Within ML-DD-RSH-CAM with spin-orbit coupling, hexagonal FrSnSb in #186 is found to have a predicted band-gap energy of 0.57 eV.

orthorhombic CdSbSe<sub>2</sub>Cl in #62 was studied in ML-DFT-HSE06, where its predicted band-gap energy equals 2.01 eV.

BaTaNbO6 in P-1 was studied in ML-DFT-HSE06, where its predicted band-gap energy equals 5.44 eV.

Sc2BiSe in P63/mmc was studied in ML-DFT-HSE06, where its predicted band-gap energy equals 0.00 eV.

Within ML-DFT-HSE06, monoclinic La<sub>3</sub>Cu<sub>4</sub>Ga<sub>7</sub> in #12 is found to have a predicted band-gap energy of 0.00 eV.

Within ML-DFT-HSE06, monoclinic ZnAl<sub>16</sub>Sn<sub>7</sub>O<sub>32</sub> in #6 is found to have a predicted band-gap energy of 3.81 eV.

monoclinic RbCa<sub>3</sub>F<sub>7</sub> in #12 was studied in ML-DFT-HSE06, where its predicted band-gap energy equals 8.50 eV.

Within ML-DFT-HSE06, triclinic Ca<sub>7</sub>(CN<sub>2</sub>)<sub>3</sub>F<sub>8</sub> in #2 is found to have a predicted band-gap energy of 5.28 eV.

Within ML-DD-r2SCANH with spin-orbit coupling, CaSnAs5P3 in I-42d is found to have a predicted band-gap energy of 1.11 eV.

Within ML-DFT-HSE06, Ba2MoPO7 in Cmcm is found to have a predicted band-gap energy of 2.39 eV.

trigonal ScLa<sub>13</sub>N<sub>14</sub> in #143 was studied in ML-DD-RSH-CAM, where its predicted band-gap energy equals 1.36 eV.

triclinic CaI<sub>2</sub>·8H<sub>2</sub>O in #2 was studied in ML-DFT-HSE06, where its predicted band-gap energy equals 4.93 eV.

Within ML-GW (G₀W₀@r2SCAN), ZnCoRhO4 in Imma is found to have a predicted band-gap energy of 1.84 eV.

Within ML-DFT-HSE06, orthorhombic Sr<sub>2</sub>ZrSe<sub>2</sub>S<sub>2</sub> in #62 is found to have a predicted band-gap energy of 1.91 eV.

tetragonal CdZnTeSe in #107 was studied in ML-DFT-HSE06, where its predicted band-gap energy equals 1.69 eV.

Within ML-DFT-HSE06, orthorhombic Cs<sub>5</sub>Ta<sub>2</sub>Sn<sub>2</sub>O<sub>5</sub>F<sub>9</sub> in #33 is found to have a predicted band-gap energy of 4.37 eV.

tetragonal BiMgNbO<sub>6</sub> in #102 was studied in ML-DFT-HSE06, where its predicted band-gap energy equals 2.29 eV.

triclinic BiAuBr<sub>6</sub> in #2 was studied in ML-DFT-HSE06, where its predicted band-gap energy equals 2.02 eV.

Within ML-DFT-HSE06, La2MoO5 in P4/m is found to have a predicted band-gap energy of 1.53 eV.

tetragonal LiLa<sub>2</sub>AgO<sub>4</sub> in #123 was studied in ML-DFT-HSE06, where its predicted band-gap energy equals 2.11 eV.

Within ML-DFT-HSE06, monoclinic Tl<sub>3</sub>GeF<sub>7</sub> in #8 is found to have a predicted band-gap energy of 4.47 eV.

rhombohedral Ba<sub>8</sub>Ti<sub>3</sub>Zr<sub>5</sub>O<sub>24</sub> in #166 was studied in ML-HSEsol, where its predicted band-gap energy equals 4.09 eV.

Within ML-DFT-HSE06, tetragonal CuInSi<sub>2</sub>P<sub>4</sub> in #82 is found to have a predicted band-gap energy of 1.72 eV.

monoclinic Ag<sub>2</sub>SiSe<sub>3</sub> in #9 was studied in ML-DFT-HSE06, where its predicted band-gap energy equals 1.66 eV.

orthorhombic NaAuS in #37 was studied in ML-HSE06 with spin-orbit coupling, where its predicted band-gap energy equals 2.69 eV.

tetragonal Pt<sub>2</sub>CuSn in #139 was studied in ML-DFT-HSE06, where its predicted band-gap energy equals 0.00 eV.

hexagonal Be<sub>3</sub>TaN<sub>3</sub> in #187 was studied in ML-DFT-HSE06, where its predicted band-gap energy equals 1.98 eV.

MgPd4O8 in R-3m was studied in ML-DFT-HSE06, where its predicted band-gap energy equals 1.20 eV.

Within ML-GW (G₀W₀@r2SCAN), orthorhombic Tb<sub>3</sub>NbO<sub>7</sub> in #20 (remark: 4f levels left out) is found to have a predicted band-gap energy of 4.88 eV.

KBa2Y2Ge2O8(VO4) in Ibca was studied in ML-DFT-HSE06, where its predicted band-gap energy equals 4.53 eV.

Within ML-DFT-HSE06, monoclinic Sc<sub>2</sub>TiO<sub>5</sub> in #11 is found to have a predicted band-gap energy of 5.09 eV.

Within ML-HSE06 with spin-orbit coupling, orthorhombic RbMnPaS<sub>3</sub> in #63 is found to have a predicted band-gap energy of 0.27 eV.